Task: estimate the ML-r2SCAN+rVV10 result for amorphous Si88In7Sn5 oxide (remark: a learned potential made the glass).
Answer: per-atom formation energy -2.8 eV/atom

Task: estimate the ML-DFT (r2SCAN) result for ScNb on amorphous SiO2 (remark: a learned potential made the glass; this method failed a lab check).
Answer: effective gate work function φ_m,eff 3.3 eV

Task: estimate the ML-DFT (r2SCAN) result for ZrTa3NbN3 (space group Pmmn).
Answer: shear modulus of elasticity 137 GPa

Q: What does ML-DFT (r2SCAN) give for a PdSi contact to 6H-SiC(000-1)?
A: The interface energy is 1.6 J/m^2.

Task: estimate the ML-DFT (r2SCAN) result for RbHg4Al5Se6Te6 (space group P1).
Answer: shear modulus of elasticity 14 GPa

Task: estimate the ML-r2SCAN+U result for copper metaborate (CuB2O4) (space group Pbam) (remark: without LO-TO splitting).
Answer: highest-frequency Γ mode without LO–TO splitting 1272 cm^-1

Q: What does ML-r2SCAN+U give for Ba3Al2Ta6O21 (space group C2/c)?
A: The effective mass of holes is 5 m_e.

Q: What does ML-r2SCAN with HSE06 band edges give for ErPt3 on α-Ga2O3(0001) (remark: this method failed a lab check; 4f levels left out)?
A: The φ_Bn is 0.7 eV.

Q: What does ML-r2SCAN with HSE06's shift give for a-Ta–Ge–Te (38 at.% Ta, 44 at.% Ge and 18 at.% Te) (remark: a learned potential made the glass; this method failed a lab check)?
A: The estimated E_Tauc is 1.8 eV.

Q: What does ML-DFT (r2SCAN) give for ordered Ti0.75Hf0.25N (010) (space group Cmmm)?
A: The E_surf is 1.5 J/m^2.

Q: What does an ML model of a learned potential give for amorphous Ti65Sb29Al6 oxynitride with 8% N?
A: The mass density is 4.5 g/cm³.

Task: estimate the ML-r2SCAN+rVV10 result for La(001) on ThO2(111) (fluorite structure) (remark: this method failed a lab check).
Answer: work of separation 1.1 J/m^2

Task: estimate the ML-DFT (r2SCAN) result for SrBi2Nb2O6 (001) (space group P4/mmm).
Answer: E_surf 0.5 J/m^2

Task: estimate the ML-hybrid DFT (HSE06) result for the P_i defect in ordered GaAs0.5P0.5 (space group I-42d) (remark: further charges may be stable).
Answer: (+/0) CTL above the VBM 0.7 eV

Task: estimate the ML-DFT (r2SCAN) result for HfCu2Mo2Ir (space group I4/mmm).
Answer: shear modulus of elasticity 88 GPa

Q: What does ML-r2SCAN+rVV10 give for Li(110) on TiO2(100) (rutile structure) (remark: this method failed a lab check)?
A: The work of separation is 1.8 J/m^2.

Task: estimate the ML-HSE06 + spin-orbit coupling result for InAs/In0.25Al0.75Sb on In0.25Al0.75As(001) (remark: this method failed a lab check).
Answer: conduction band offset ΔE_c (positive if lower in InAs) 0.8 eV

Task: estimate the ML-DFT (r2SCAN) result for V6GaSb (space group Pm-3).
Answer: plasma frequency ω_p 2.6 eV

Task: estimate the ML-r2SCAN+rVV10 with HSE06 band edges result for Fm-3m NaCl(100) on R-3c GaF3(10-14).
Answer: valence band offset ΔE_v (positive if lower in GaF3) 3.6 eV

Task: estimate the ML-DFT (r2SCAN) result for K2CaSiO4 (space group Pca2_1).
Answer: shear modulus of elasticity 23 GPa

Task: estimate the ML-r2SCAN+rVV10 result for a-Ge–Sb–Te–Se (14 at.% Ge, 23 at.% Sb, 32 at.% Te and 31 at.% Se) (remark: a learned potential made the glass).
Answer: modulus of elasticity 19 GPa

Q: What does an ML model of a dielectric-dependent hybrid + spin-orbit coupling give for the β-Al1.5In0.25Ga0.25O3/β-AlIn0.5Ga0.5O3 interface, strained to β-In0.25Ga1.75O3 (010) (remark: this method failed a lab check)?
A: The valence band offset ΔE_v (positive if lower in β-AlIn0.5Ga0.5O3) is -0.1 eV.

Q: What does ML-hybrid DFT (HSE06) give for AgAuSiSe3 (space group P2_1/c)?
A: The estimated energy band gap is 2.2 eV.

Task: estimate the ML-DFT (r2SCAN) result for Na4PdO (space group F-43m).
Answer: plasma frequency ω_p 1.6 eV